Estimates, from a fitted model

Table. ML-estimated band gap [electron volts].
Tl1.95Na0.05Lu2SeS3 1.80
Eu6NbCoO13 2.84
SmIn0.2Co0.8O2.982 1.51
Ca3In2P4 1.48
CeV2InO8 2.11
Al2PAs 2.17
Li2MgTiS4 2.04
InP0.06As0.94 0.44